Surrogate-model predictions

Formula; Case; Functional; Migration barrier [eV]
θ-Al2O3; interstitial Ta diffusion, +5 charge state; ML-r²SCAN; 2.32
3C-SiC; interstitial Co diffusion, +1 charge state; surrogate HSE; 2.78